Approximate values from a learned model for real and hypothetical materials

Formula; Space group; Method; Result
CsNa₂NbO₄; I4̄2m; ML-r2SCAN meta-GGA; K0 41.4 GPa
Al₅Mg; Amm2; ML-r2SCAN meta-GGA; unscreened plasma frequency 9.60 eV